Surrogate-model predictions

ML-estimated hybrid DFT (HSE06) run on wurtzite gallium(III) nitride (#186), interstitial gallium next to the beryllium interstitial (remark: shallow levels aren't counted) finished: (2+/1+) defect level below the bottom of the conduction band = 0.61 eV
surrogate hybrid DFT (HSE06) run on HfZrO4 (Pc), Ca on Hf's site next to interstitial O, an ordered alloy (remark: shallow levels aren't counted) finished: (2+/0) defect level above the top of the valence band = 0.87 eV
ML-estimated hybrid DFT (HSE06) run on HfO2 (Pca21), Cu on Hf's site next to F on O's site (remark: shallow levels aren't counted) finished: (1+/0) defect level above the top of the valence band = 0.82 eV
ML-hybrid DFT (HSE06) run on m-zirconium dioxide, substitutional indium impurity at the zirconium site next to a substitutional fluorine impurity at the oxygen site finished: binding energy E_b for (F_{O}–In_{Zr})[0] from F_{O}[1+] + In_{Zr}[1-] (positive means attraction) = 0.48 eV
surrogate hybrid DFT (HSE06) run on theta-Al2O3 (C2/m), Re on Al's site next to interstitial Co (remark: shallow levels aren't counted) finished: (0/1-) defect level above the top of the valence band = 5.78 eV
ML-predicted hybrid DFT (HSE06) run on α-quartz germania (#152), interstitial oxygen next to a substitutional lanthanum impurity at the germanium site (remark: shallow levels aren't counted) finished: (0/1-) defect level below the bottom of the conduction band = 2.77 eV
estimated hybrid DFT (HSE06) run on 4H-silicon carbide, lithium interstitial next to a substitutional bismuth impurity at the carbon site finished: binding energy E_b for E_F at the CBM (positive means attraction) = 1.09 eV
ML-estimated DFT (r2SCAN) run on wurtzite aluminum nitride (#186), interstitial yttrium diffusion, +3 charge state finished: migration barrier = 1.61 eV
estimated hybrid DFT (HSE06) run on A-type lanthana, substitutional carbon impurity at the oxygen site next to a substitutional boron impurity at the lanthanum site (remark: shallow levels aren't counted) finished: (0/1-) defect level above the top of the valence band = 3.42 eV
ML-predicted DFT (r2SCAN) run on zinc-blende gallium(III) phosphide (#216), interstitial lanthanum diffusion, +3 charge state finished: migration barrier = 1.58 eV
surrogate hybrid DFT (HSE06) run on HfSiO4 (I41/amd), In on Hf's site next to Zr on Si's site finished: binding energy E_b for (In_{Hf}–Zr_{Si})[1+] from In_{Hf}[0] + Zr_{Si}[1+] (positive means attraction) = 0.39 eV
ML-hybrid DFT (HSE06) run on cubic MgO (magnesia) (#225), vanadium interstitial next to a substitutional strontium impurity at the magnesium site (remark: shallow levels aren't counted) finished: (2+/1+) defect level above the top of the valence band = 3.91 eV